Al3Ba3Si2 (Cmcm, orthorhombic); ML-r2SCAN; λ_dip (reflectance) 555 nm
Ir2Zn5Ga (Immm); ML-r2SCAN; λ_dip (reflectance) 446 nm
CuFeAsI (P4/nmm, tetragonal); ML-r2SCAN+rVV10; λ_dip (reflectance) 487 nm
Nb4SiN2P (P-6m2, hexagonal); ML-r2SCAN; λ_dip (reflectance) 532 nm
AlPt6Li3 (Cmmm, orthorhombic); ML-r2SCAN; λ_dip (reflectance) 600 nm
Pd2Cu2PtIrTi2 (P-4m2, tetragonal); ML-r2SCAN; λ_dip (reflectance) 516 nm
Pt2Ho3 (P4/mbm, tetragonal); ML-r2SCAN; λ_dip (reflectance) 422 nm
Ir2Fe12GaMn (P3, trigonal); ML-r2SCAN; λ_dip (reflectance) 457 nm
Ag3BaSe3 (R-3, rhombohedral); ML-r2SCAN+rVV10; λ_dip (reflectance) 690 nm
InZn2RuSr (P4/mmm, tetragonal); ML-r2SCAN; λ_dip (reflectance) 523 nm
Sc4Zr12As7N7 (P3m1, trigonal); ML-r2SCAN; λ_dip (reflectance) 472 nm
Zr2SrN3 (Immm, orthorhombic); ML-r2SCAN; λ_dip (reflectance) 565 nm